{"formula": "ordered ZnTe₀.₅S₀.₅", "sg": "#115", "xc": "ML-r²SCAN+rVV10, without spin-orbit coupling, over all directions", "mean electron effective mass [m_e]": 0.169}
{"formula": "Al₇Gd₃O₁₅", "sg": "#2", "xc": "ML-r2SCAN", "mean electron effective mass [m_e]": 10.6}
{"formula": "PSF3", "sg": "P1", "xc": "ML-r²SCAN+rVV10", "mean electron effective mass [m_e]": 1.41}
{"formula": "LiSi6C6", "sg": "P3m1", "xc": "ML-r2SCAN", "mean electron effective mass [m_e]": 0.51}